Rough figures, taken from calculations and perturbed at random.

For the highest transition state energy for dopant hopping of diffusion of the Mo(Co)-V(Co) complex in hcp cobalt, approximate r2SCAN yields 0.33 eV.
Going by approximate r2SCAN+rVV10 with HSE06 band edges, the conduction band offset (HgI2 relative to MoS2) for monolayer HgI2 stacked on monolayer MoS2 should be about 0.18 eV.
Next is diffusion of the In(Ga)-V(Ga) complex in β-gallium oxide (q=-3) (remark: The r2SCAN search in the smaller supercell gave a path whose top lies 0.4 eV above this path's highest saddle in that same cell), where approximate r2SCAN puts the migration energy barrier along the [0 1 0] direction at 2.03 eV.
Within the approximate LDA (VASP, on a learned potential's structure) approximation, the grain boundary segregation energy per defect for the O-decorated Σ3(111) GB in Ir (interstitial position 2) takes the value -1.7 eV.
Using approximate r2SCAN, we find that the energy of the substitutional solute deep inside the Si region, relative to the primary interface site for Bi replacing Ge or Si at the interface between Si0.5Ge0.5 and the Si(110) substrate (impurity sheet density 1.19×10¹⁴ cm⁻²) (remark: the alloy is an ordered stand-in) is about 0.0 eV.
Modelling Zn in place of Al or Ga at the interface of AlAs on GaAs(001) (1.56×10¹⁴ per cm²) with approximate r2SCAN, one finds that the ΔE_seg (AlAs bulk → interface) is about -0.21 eV.
The approximate r2SCAN+rVV10 with HSE06 band edges data give the conduction band offset (MoSeS relative to HfSe2) for monolayer MoSeS stacked on monolayer HfSe2 as about 0.07 eV.
Modelling Zr on Sc's site next to Zr on Sc's site in cubic Sc2O3 (Ia-3) with approximate r2SCAN, one finds that the binding energy of the complex (positive = bound) for (Zr(Sc)–Zr(Sc))⁻² formed from Zr(Sc)⁻¹ + Zr(Sc)⁻¹ is 0.15 eV.
The approximate HSE06 functional places the binding energy of the complex (positive = bound) for n-type limit, EF = Ec for a niobium-on-zirconium substitution next to an oxygen-site vacancy (Nb(Zr)–V(O)) in monoclinic zirconia (#14) at -0.24 eV.
The table lists the approximate r2SCAN three-dimensional migration energy for diffusion of the Sn(In)-V(In) complex in bixbyite indium oxide (q=-2) as 3.10 eV.
For HfSiO4 (110) (I4_1/amd) with an AgGaTe2 (110) (I-42d) overlayer, approximate r2SCAN+rVV10 gives the work of separation per unit area as about 0.74 J m-2.
The approximate HSE06 data give the highest transition state energy for dopant hopping for diffusion of the In(B)-V(B) complex in zinc-blende boron nitride (q=-3) as about 0.42 eV.
The approximate r2SCAN+rVV10 with HSE06 band edges functional places the conduction band offset (YPtSb relative to In2Si2O7) for the YPtSb (110) (F-43m)/In2Si2O7 (010) (C2/m) heterojunction at -0.64 eV.
